Estimates, from a fitted model

For each compound: ML-estimated band gap [eV]; ML-estimated polycrystalline bulk modulus [GPa]; ML-estimated heat conductivity [W/(cm K)]
Sn<sub>2</sub>SbS<sub>0.76</sub>Se<sub>1.24</sub>I<sub>3</sub>: 1.54, 20.8, 0.0045
BaPt<sub>4</sub>S<sub>8</sub>: 1.09, 56, 0.040
GeRu<sub>2</sub>Se<sub>6</sub>: 0.81, 76, 0.055
Sm<sub>2</sub>MoO<sub>6</sub>: 3.25, 118, 0.024
Ir<sub>2</sub>CaO<sub>6</sub>: 0.17, 116, 0.09
Pd<sub>0.1</sub>Ni<sub>0.9</sub>S<sub>2</sub>: 0.31, 85, 0.061
Ti<sub>2</sub>As<sub>3</sub>H<sub>7</sub>NO<sub>13</sub>: 3.48, 39.7, 0.014
Ba2V2Zn0.66Cu0.34O8: 2.20, 72, 0.015